Estimates for ideal, clean interfaces

orthorhombic Ag3PS4(100) with a hcp Os(0001) overlayer / surrogate r2SCAN+rVV10 (remark: this method failed a lab check: work of separation) / ideal work of separation: 1.9 J/m2
ε-TaN-type TaN(10−11) with a Sr(111) overlayer / surrogate r2SCAN+rVV10 (remark: this method has passed no lab check, and failed one on pairs that react) / ideal work of separation: 2 J/m2
tetragonal BaO2(001) with a spinel MgSc2S4(100) overlayer / surrogate r2SCAN+rVV10 / ideal work of separation: 0.6 J/m2
body-centered tetragonal In(110) with a rhombohedral Ti8C5(01-15) overlayer / surrogate r2SCAN+rVV10 / ideal work of separation: 2.6 J/m2
cubic CaS(100) with an α-CdP2(100) overlayer / surrogate r2SCAN+rVV10 / ideal work of separation: 0.5 J/m2
Pm-3n V3Sb(110) on P43212 ZnP2(001) / surrogate r2SCAN+rVV10 (remark: this method failed a lab check: work of separation) / ideal work of separation: 3.7 J/m2
quartz-type GeO2(0001) with a Co(0001) overlayer / surrogate r2SCAN+rVV10 (remark: this method failed a lab check: a work of adhesion's change between two substrates) / ideal work of separation: 0.3 J/m2
tetragonal SrMoO4(112) with a tetragonal BaWO4(112) overlayer / surrogate r2SCAN+rVV10 / ideal work of separation: 1.3 J/m2
trigonal Ni2In3(0001) with a cubic V3Si(111) overlayer / surrogate r2SCAN+rVV10 / ideal work of separation: 3.1 J/m2
rhombohedral RbTbSe2(10-14) with a CsCl-type HoHg(110) overlayer / surrogate r2SCAN+rVV10 (remark: this method failed a lab check: work of separation) / ideal work of separation: 1 J/m2
Fm-3m Co2MnSi(111) on P63/mmc Ti2InN(0001) / surrogate r2SCAN+rVV10 / ideal work of separation: 4.7 J/m2
hexagonal WN(10-10) with a hexagonal YCu5(10-10) overlayer / surrogate r2SCAN+rVV10 / ideal work of separation: 2.7 J/m2
Y2SiO5(−111) with a Fe(110) overlayer / surrogate r2SCAN+rVV10 (remark: this method failed a lab check: a work of adhesion's change between two substrates) / ideal work of separation: 1.4 J/m2
cubic Mo3Ge(111) with a hexagonal Nb3Se4(11-20) overlayer / surrogate r2SCAN+rVV10 / ideal work of separation: 2.2 J/m2
Pd2Si(10−11) with a Ca(111) overlayer / surrogate r2SCAN+rVV10 (remark: this method has passed no lab check, and failed one on pairs that react) / ideal work of separation: 2.6 J/m2
hexagonal Ta2GaC(0001) with a cubic SrMg(111) overlayer / surrogate r2SCAN+rVV10 / ideal work of separation: 2.5 J/m2